# Surrogate-model predictions for materials that may not exist

The (11$\bar{2}$3) surface plane of BaCaCuAl (space group R3m) was studied in ML-r2SCAN, where its hydrogen adsorption energy calculated with the r²SCAN functional equals -0.74 eV.